Neural-network predictions for known or invented materials (not first-principles results):

We ran ML-r2SCAN with HSE06's shift on NbGeSbS glass (atomic ratio Nb:Ge:Sb:S = 71:5:11:13) (remark: a learned potential made the glass; this method failed a lab check) and found that its estimated optical band gap (Tauc) is 2.74 eV.
We ran ML-r2SCAN with HSE06's shift on Si–Hf–O–N glass (19.3 at.% Si, 17.1 at.% Hf, 45.2 at.% O and 18.4 at.% N) (remark: a learned potential made the glass; this method failed a lab check) and found that its estimated optical band gap (Tauc) is 4.32 eV.
We ran ML-r2SCAN with HSE06's shift on amorphous Nb67Ca33 oxynitride with 48% N (remark: a learned potential made the glass; this method failed a lab check) and found that its estimated optical band gap (Tauc) is 3.17 eV.
When amorphous Al62Ti33P5 oxide is calculated with ML-r2SCAN with HSE06's shift (remark: a learned potential made the glass; this method failed a lab check), the estimated optical band gap (Tauc) is 4.31 eV.
We ran ML-r2SCAN with HSE06's shift on Al–La–Nb–O glass (23.2 at.% Al, 9.9 at.% La, 4.9 at.% Nb and 62 at.% O) (remark: a learned potential made the glass; this method failed a lab check) and found that its estimated optical band gap (Tauc) is 4.77 eV.
We ran ML-r2SCAN with HSE06's shift on FeGeSb glass (atomic ratio Fe:Ge:Sb = 65:18:17) (remark: a learned potential made the glass; this method failed a lab check) and found that its estimated optical band gap (Tauc) is 2.37 eV.
We ran ML-r2SCAN with HSE06's shift on amorphous Si85Ni11B4 oxide (remark: a learned potential made the glass; this method failed a lab check) and found that its estimated optical band gap (Tauc) is 5.96 eV.
We ran ML-r2SCAN with HSE06's shift on Sr–Si–O–N glass (26 at.% Sr, 17.3 at.% Si, 48.7 at.% O and 7.9 at.% N) (remark: a learned potential made the glass; this method failed a lab check) and found that its estimated optical band gap (Tauc) is 4.49 eV.
We ran ML-r2SCAN with HSE06's shift on amorphous Pb47Se45S8 (remark: a learned potential made the glass; this method failed a lab check) and found that its estimated optical band gap (Tauc) is 1.26 eV.
We ran ML-r2SCAN with HSE06's shift on amorphous B66Al26Zr8 oxide (remark: a learned potential made the glass; this method failed a lab check) and found that its estimated optical band gap (Tauc) is 6.05 eV.
We ran ML-r2SCAN with HSE06's shift on amorphous Si58Ge31Ba11 oxide (remark: a learned potential made the glass; this method failed a lab check) and found that its estimated optical band gap (Tauc) is 5.55 eV.
When Si–Ta–O–N glass (23.1 at.% Si, 10.4 at.% Ta, 55.2 at.% O and 11.3 at.% N) is calculated with ML-r2SCAN with HSE06's shift (remark: a learned potential made the glass; this method failed a lab check), the estimated optical band gap (Tauc) is 4.17 eV.
When B–Ti–O glass (22.2 at.% B, 14.8 at.% Ti and 63 at.% O) is calculated with ML-r2SCAN with HSE06's shift (remark: a learned potential made the glass; this method failed a lab check), the estimated optical band gap (Tauc) is 4.37 eV.
When GaTeSe glass (atomic ratio Ga:Te:Se = 43:22:35) is calculated with ML-r2SCAN with HSE06's shift (remark: a learned potential made the glass; this method failed a lab check), the estimated optical band gap (Tauc) is 1.31 eV.
When SiSeS glass (atomic ratio Si:Se:S = 30:38:32) is calculated with ML-r2SCAN with HSE06's shift (remark: a learned potential made the glass; this method failed a lab check), the estimated optical band gap (Tauc) is 2.81 eV.
When Si–P–Ca–O glass (20.3 at.% Si, 8.1 at.% P, 5.4 at.% Ca and 66.2 at.% O) is calculated with ML-r2SCAN with HSE06's shift (remark: a learned potential made the glass; this method failed a lab check), the estimated optical band gap (Tauc) is 7.28 eV.
When Sn–Ge–W–In–O glass (17.78 at.% Sn, 8.25 at.% Ge, 5.08 at.% W, 0.63 at.% In and 68.25 at.% O) is calculated with ML-r2SCAN with HSE06's shift (remark: a learned potential made the glass; this method failed a lab check), the estimated optical band gap (Tauc) is 3.40 eV.
When Si–Al–B–O–N glass (23.7 at.% Si, 13.6 at.% Al, 6.6 at.% B, 12.9 at.% O and 43.2 at.% N) is calculated with ML-r2SCAN with HSE06's shift (remark: a learned potential made the glass; this method failed a lab check), the estimated optical band gap (Tauc) is 4.64 eV.
When amorphous La89Y11 oxynitride with 38% N is calculated with ML-r2SCAN with HSE06's shift (remark: a learned potential made the glass; this method failed a lab check), the estimated optical band gap (Tauc) is 2.76 eV.
When Zr–Mg–Ta–Hf–O glass (25.2 at.% Zr, 4.8 at.% Mg, 2.4 at.% Ta, 2.1 at.% Hf and 65.5 at.% O) is calculated with ML-r2SCAN with HSE06's shift (remark: a learned potential made the glass; this method failed a lab check), the estimated optical band gap (Tauc) is 5.09 eV.
When Ta–Bi–O glass (20.6 at.% Ta, 11.1 at.% Bi and 68.3 at.% O) is calculated with ML-r2SCAN with HSE06's shift (remark: a learned potential made the glass; this method failed a lab check), the estimated optical band gap (Tauc) is 4.19 eV.
We ran ML-r2SCAN with HSE06's shift on Zr–La–O–N glass (21.2 at.% Zr, 18.8 at.% La, 39 at.% O and 21 at.% N) (remark: a learned potential made the glass; this method failed a lab check) and found that its estimated optical band gap (Tauc) is 3.24 eV.
When Ba–Ge–O–N glass (25.5 at.% Ba, 20 at.% Ge, 32.1 at.% O and 22.3 at.% N) is calculated with ML-r2SCAN with HSE06's shift (remark: a learned potential made the glass; this method failed a lab check), the estimated optical band gap (Tauc) is 2.90 eV.
When Hf–La–Si–Ti–O glass (14.7 at.% Hf, 9.4 at.% La, 9.1 at.% Si, 1.7 at.% Ti and 65.1 at.% O) is calculated with ML-r2SCAN with HSE06's shift (remark: a learned potential made the glass; this method failed a lab check), the estimated optical band gap (Tauc) is 4.85 eV.
We ran ML-r2SCAN with HSE06's shift on GeTeSe glass (atomic ratio Ge:Te:Se = 21:3:76) (remark: a learned potential made the glass; this method failed a lab check) and found that its estimated optical band gap (Tauc) is 1.66 eV.
When Al–B–Ca–O glass (22.1 at.% Al, 10.9 at.% B, 8.8 at.% Ca and 58.2 at.% O) is calculated with ML-r2SCAN with HSE06's shift (remark: a learned potential made the glass; this method failed a lab check), the estimated optical band gap (Tauc) is 6.11 eV.
We ran ML-r2SCAN with HSE06's shift on Al–B–Zr–O glass (26.9 at.% Al, 7 at.% B, 5.1 at.% Zr and 61 at.% O) (remark: a learned potential made the glass; this method failed a lab check) and found that its estimated optical band gap (Tauc) is 5.62 eV.
When La–Zr–O glass (38.1 at.% La, 1.6 at.% Zr and 60.3 at.% O) is calculated with ML-r2SCAN with HSE06's shift (remark: a learned potential made the glass; this method failed a lab check), the estimated optical band gap (Tauc) is 4.87 eV.
When amorphous Ti64Nb13Zr12Si11 oxide is calculated with ML-r2SCAN with HSE06's shift (remark: a learned potential made the glass; this method failed a lab check), the estimated optical band gap (Tauc) is 4.13 eV.
When Si–Ba–Hf–B–O–N glass (28.1 at.% Si, 4.5 at.% Ba, 3 at.% Hf, 1.9 at.% B, 48.8 at.% O and 13.8 at.% N) is calculated with ML-r2SCAN with HSE06's shift (remark: a learned potential made the glass; this method failed a lab check), the estimated optical band gap (Tauc) is 5.10 eV.
We ran ML-r2SCAN with HSE06's shift on Ba–Sc–O–N glass (40.8 at.% Ba, 10.8 at.% Sc, 30.9 at.% O and 17.4 at.% N) (remark: a learned potential made the glass; this method failed a lab check) and found that its estimated optical band gap (Tauc) is 2.52 eV.
When GaSbSe glass (atomic ratio Ga:Sb:Se = 3:31:66) is calculated with ML-r2SCAN with HSE06's shift (remark: a learned potential made the glass; this method failed a lab check), the estimated optical band gap (Tauc) is 1.19 eV.